Estimates, from a fitted model

For each compound: ML-estimated thermal conductivity [W/(m K)]; ML-estimated coefficient of linear thermal expansion [ppm/K]
Nd3B5O12: 4.41, 9.3
InAs0.78P0.22: 11.6, 5.1
Nd2Hf2S7: 1.03, 11.3
CuRb2Br4: 0.85, 32.8
Zn3SmP3: 3.22, 10.5
CdI: 0.74, 37.7
rhombohedral SrMgGe2O6 (R-3, #148): 4.02, 8.7
Ba4P2O: 0.84, 15.8
Mg6Se5S: 2.59, 17.8
Gd2SiO5: 2.73, 7.6
NaBr0.98I0.02: 2.14, 42.5
Se2TlTb0.4Yb0.6: 0.82, 13.9
La5Cu6.03Cd0.3S7O4: 1.43, 14.0
Sc5Y3O12: 6.3, 9.1
K3GdV2O8: 2.04, 19.3
rhombohedral NaCs2I3 (R-3, #148): 0.54, 46.2